compound & space group & theory & remark & highest Γ-point phonon frequency [cm-1] \\
\hline
Al6Ge2TePb9O24 & Pnnm, no. 58 & ML-r2SCAN+U & without LO-TO splitting & 900 \\
Rb4FeO3 & P-1 & ML-r2SCAN+U+rVV10 & without LO-TO splitting & 595 \\
Ba4AuSn11O16 & P1 & ML-r2SCAN meta-GGA & without LO-TO splitting & 650 \\
C6H4Br2 & P2_1/c, no. 14 & ML-r2SCAN+rVV10 & without LO-TO splitting & 3128 \\
SrBiO3 & R3, no. 146 & ML-r2SCAN meta-GGA & without LO-TO splitting & 574 \\
NbCu6Te4As3Pb3S9 & P-1, no. 2 & ML-r2SCAN meta-GGA & without LO-TO splitting & 389 \\
K2ThTe3O12 & Pnma, no. 62 & ML-r2SCANh & without LO-TO splitting & 871 \\
Ca2Sn(PO4)2 & C2/m & ML-r2SCAN meta-GGA & without LO-TO splitting & 1128 \\